Calculated results with some random noise added

monoclinic HfO2, S on O's site next to Ta on Hf's site / approximate HSE06 (remark: a level of S_O–Ta_Hf may be missing) / fixed-charge binding energy for S_O(0) + Ta_Hf(+1) → S_O–Ta_Hf(+1) 0.23 eV